# Predictions of a model fitted to DFT for materials that may not exist (not first-principles results)

formula, symmetry, system, method, remark, result
Sr2Ga2Te2Se3, R3, -, ML-r2SCAN+rVV10, -, hole effective mass 0.94 m₀
La2Be2SnO7, P-421m, -, ML-r²SCAN, -, r2SCAN-BTE orientationally averaged lattice thermal conductivity at room temperature in the isotopically pure limit 4.8 W/mK
Sc2Zn6GaN7, P2/m, -, ML-r²SCAN, -, ε∞ 7.74
amorphous lanthanum gallium oxide (La0.61Ga0.39O1.5), -, -, ML-r²SCAN, a learned potential made the glass, static dielectric constant 20.3
"Zn0.8125Cd0.1875S0.25Se0.75/Si0.75Ge0.25 heterostructure, (110) orientation, at the in-plane lattice constant of Si0.25Ge0.75", -, -, ML-HSE06 with spin–orbit coupling, this method failed a lab check, electron barrier from Zn0.8125Cd0.1875S0.25Se0.75 into Si0.75Ge0.25 -0.10 eV
monoclinic LiMo5Se2Ge8, P2_1/m, -, ML-revTPSS, -, estimated bandgap energy 0.00 eV
cubic copper niobium selenide, P-43m, "neutral V_Cu, Cu-rich", ML-r²SCAN, -, formation enthalpy 0.99 eV
SnNbO3Cl, Cc, (010) surface, ML-r²SCAN, -, specific surface energy 0.46 J/m^2
tetragonal dicalcium germanate, I4/mmm, Al_Ge, ML-r2SCAN with HSE06 band edges, further charges may be stable, acceptor level (-/0) above Ev 0.97 eV
WN(10-10)/AlInAs2(001) [zincblende (100)] Schottky contact, -, -, ML-r2SCAN+rVV10 with HSE06 band edges, this method failed a lab check, Schottky barrier Φn 1.21 eV
orthorhombic V3W3B4(102) surface, Amm2, -, ML-GGA-PBEsol, -, work function 4.75 eV
tetragonal La3GaHf2, P4/mmm, -, ML-r²SCAN, -, estimated bandgap energy 0.00 eV
monoclinic RbAuPtSeS2, C2/m, -, ML-r2SCAN+rVV10, -, average electron effective mass 0.52 m₀
orthorhombic Ag2CdGeS4, Pna2_1, Ga_Ge, "an ML model of the study of a defect (r2SCAN, against HSE06's band edges)", further charges may be stable, ΔEf of the defect at midgap under optimal growth conditions for its formation 0.29 eV
monoclinic Zn16Si8Sn8As16P15N, C2/m, -, ML-r²SCAN, -, r2SCAN-BTE orientationally averaged lattice thermal conductivity at room temperature in the isotopically pure limit 12.6 W/mK
In0.5625Al0.4375As0.0625P0.9375/In0.5Al0.5As on GaAs(001), -, -, ML-HSE06 with spin–orbit coupling, this method failed a lab check, electron barrier from In0.5625Al0.4375As0.0625P0.9375 into In0.5Al0.5As -0.11 eV
monoclinic Cs6Zn2O5, Cm, -, ML-r2SCAN+rVV10, -, G 9.1 GPa
triclinic BaMnRuO6, P1, -, ML-r2SCAN+U, -, average electron effective mass 6.5 m₀
Ba3Ho3Ag4, Amm2, -, ML-r²SCAN, -, bulk modulus 33.2 GPa
1L PtSe2/Td-MoTe2 interface, -, -, ML-r2SCAN+rVV10 with HSE06 band edges, this method failed a lab check, Schottky barrier Φn 0.81 eV
rhombohedral SrCaY2In4, R-3m, -, ML-r²SCAN, -, G 22.3 GPa
tetragonal Y5PtAu4, P4/mmm, -, ML-r²SCAN, -, bulk modulus 98 GPa
monoclinic indium(III) arsenate, P2_1/c, "As_In, in the growth that favours it most", ML-r2SCAN with HSE06 band edges, further charges may be stable, defect formation enthalpy with the Fermi energy at midgap 0.19 eV
LuO(NO3), Aem2, -, ML-r2SCAN+rVV10, without LO-TO splitting, highest-frequency Γ mode without LO–TO splitting 1666 cm⁻¹
SrIrBe, Fmmm, (110) surface, ML-r²SCAN, -, specific surface energy 0.91 J/m^2
orthorhombic K2BaClF3, Amm2, -, ML-r²SCAN, -, hole effective mass 4.7 m₀
β-scandium oxide hydroxide, -, -, ML-r2SCAN+U, -, hole effective mass 2.06 m₀
Y5Sn4Bi2Te10, P-3m1, -, ML-r2SCAN+rVV10, without LO-TO splitting, highest-frequency Γ mode without LO–TO splitting 188 cm⁻¹
1L WSSe (Se side down)/ZrSiS interface, -, -, ML-r2SCAN+rVV10, -, unrelaxed work of separation W_sep 0.30 J/m^2
MgNpCl6, R-3, -, ML-r2SCAN+rVV10, -, bulk modulus 20.3 GPa
amorphous Sn-In-Ga-O (cation ratio Sn:In:Ga = 51:44:5), -, -, ML-r2SCAN+rVV10, a learned potential made the glass, mass density 6.68 g/cm³
cubic rubidium hexafluorozirconate(331) surface, Fm-3m, from the bulk band edges, ML-HSE, -, ionization energy 10.29 eV